Nb3YAl4 (P4/mmm) was studied in ML-r²SCAN, where its shear modulus equals 58 GPa.

MnPdO4 (I41md) was studied in ML-r2SCAN+U (remark: without LO-TO splitting), where its top zone-centre optical mode equals 738 1/cm.

BiAsO3 (P-1) was studied in ML-r²SCAN, where its incompressibility equals 31 GPa.

Within ML-r2SCAN+rVV10, a film of Bi(0001) on Sb2O3(100) (remark: this method failed a lab check) is found to have an interfacial work of separation of 0.2 J m⁻².

Within ML-r²SCAN, a Cr3WMo2B4(031) slab (Amm2) is found to have a surface energy σ of 3.4 J m⁻².

Within ML-r2SCAN+D4, a Dy3Nb2S12(10-11) slab (R-3m) is found to have a surface energy σ of 0.4 J m⁻².

Within ML-r2SCAN+U, lanthanum tetraphosphate (P21/c) is found to have an incompressibility of 66 GPa.

Within ML-r²SCAN, a BaBiO2Br(130) slab (Cmcm) (from the bulk band edges) is found to have a VBM depth below vacuum of 5.1 eV.